amorphous Hf88Mg7Zr5 oxynitride with 35% N
functional: ML-r2SCAN with HSE06's shift
remark: a learned potential made the glass; this method failed a lab check
predicted optical band gap (Tauc): 3.5 eV

non-crystalline Se0.69Sb0.2S0.11
functional: ML-r2SCAN with HSE06's shift
remark: a learned potential made the glass; this method failed a lab check
predicted optical band gap (Tauc): 1.3 eV